Learned estimates of DFT results for real and hypothetical materials (not first-principles results).

formula & space group & system & functional & remark & M$_{tot}$(with vacancy) − M$_{tot}$(pristine) [μ_B] \\
\hline
Mg$_{17}$Cd$_{12}$ & P4$_2$/mnm, no. 136 & neutral Cd vacancy defect & ML-r2SCAN meta-GGA & - & 0.001 \\
orthorhombic MnGeN$_2$ & - & neutral N vacancy defect & ML-r2SCAN meta-GGA & - & 1.034 \\
monoclinic CoTaO₄ (cobalt tantalum oxide) & P2/c, no. 13 & neutral V_O center & ML-r2SCAN meta-GGA & - & 0.004 \\
In$_2$VO$_4$(AsO$_4$) & Amm2, no. 38 & neutral O vacancy defect & ML-B3LYP & - & -0.002 \\
Tb$_6$Sm$_2$Be$_3$Fe$_6$Ru & P$\bar{3}$c1, no. 165 & neutral Tb vacancy defect & ML-r2SCAN meta-GGA & 4f moments left out & 0.241 \\
Zn$_4$OSe$_3$ & I$\bar{4}$2m, no. 121 & neutral Se vacancy defect & ML-r²SCAN+rVV10 & - & -0.002 \\
AgBiSn$_2$Te$_4$ & P2/m, no. 10 & neutral Te vacancy defect & ML-r2SCAN meta-GGA & - & 0.000 \\
Sr4Hg2Sb2S3 & P-3m1 & neutral S vacancy & ML-r²SCAN+rVV10 & - & -0.002 \\
Ti$_6$GaFeC$_4$ & C2/m, no. 12 & neutral Fe vacancy defect & ML-r2SCAN meta-GGA & - & 1.338 \\
BaCaN & F$\bar{4}$3m, no. 216 & neutral N vacancy defect & ML-r²SCAN+rVV10 & - & 0.002 \\
Y$_5$Si$_3$N$_9$ & Cmce, no. 64 & neutral N vacancy defect & ML-r2SCAN meta-GGA & - & 0.913 \\
Sc$_3$InO$_6$ & R$\bar{3}$, no. 148 & neutral O vacancy defect & ML-HSE06 hybrid DFT & - & 0.000 \\
MgRu$_2$O$_6$ & P$\bar{3}$1m, no. 162 & neutral O vacancy defect & ML-r2SCAN meta-GGA & - & 0.041 \\
tetragonal ZnB₂Se₄ & I4̄, no. 82 & neutral V_Se center & ML-r²SCAN+rVV10 & - & 0.000 \\
Rb$_3$YSb$_6$Se$_{12}$ & P$\bar{3}$, no. 147 & neutral Se vacancy defect & ML-r2SCAN meta-GGA & - & 0.000 \\
HfBe$_2$GeSe$_2$ & I4/mmm, no. 139 & neutral Se vacancy defect & ML-r²SCAN+rVV10 & - & 0.003 \\
Zr$_3$InC$_2$ MAX phase & - & neutral In vacancy defect & ML-r2SCAN meta-GGA & - & 0.002 \\
YAg$_3$S$_3$ & R$\bar{3}$, no. 148 & neutral Ag vacancy defect & ML-r²SCAN+rVV10 & - & -0.002 \\
O7CuAl2 & P4/m & neutral Al vacancy & ML-r2SCAN meta-GGA & - & 0.868 \\
Be$_2$ZnGeTe$_2$S$_2$ & C2, no. 5 & neutral S vacancy defect & ML-r2SCAN meta-GGA & - & -0.003 \\
Ti$_6$PdAl$_3$ & P2$_1$/m, no. 11 & neutral Al vacancy defect & ML-r2SCAN meta-GGA & - & 0.357 \\
CsScThBTe2 & P-1 & neutral Cs vacancy & ML-r2SCAN meta-GGA & - & 0.190 \\
MnZrN$_2$ & R$\bar{3}$m, no. 166 & neutral N vacancy defect & ML-GGA-PBEsol & - & 0.083 \\
Li$_2$Ag$_5$Pd & Pbam, no. 55 & neutral Li vacancy defect & ML-r2SCAN meta-GGA & - & 0.000 \\
Ta$_{15}$Al$_{10}$Fe$_4$Ag$_8$ & I4/m, no. 87 & neutral Fe vacancy defect & ML-GGA-PBEsol & - & 0.009 \\
YTiNbS$_6$ & Pna2$_1$, no. 33 & neutral S vacancy defect & ML-r²SCAN+U & - & 0.023 \\
YHf$_5$ZrCdN$_6$ & R3m, no. 160 & neutral N vacancy defect & ML-DFT-LDA & - & -0.001 \\
Rh2AlGa & Fm-3m & neutral Al vacancy & ML-r2SCAN meta-GGA & - & -0.001 \\
KLiV$_2$O$_6$ & C2/c, no. 15 & neutral O vacancy defect & ML-r2SCAN meta-GGA & - & 1.683 \\
AlIr$_2$O$_6$ & Pbcn, no. 60 & neutral O vacancy defect & ML-r2SCAN meta-GGA & - & 0.023 \\
Sc$_2$N & P$\bar{3}$m1, no. 164 & neutral N vacancy defect & ML-r2SCAN meta-GGA & - & 0.011 \\
Sr$_2$Ta$_2$O$_7$ & Fd$\bar{3}$m, no. 227 & neutral O vacancy defect & ML-r2SCAN meta-GGA & - & 0.002 \\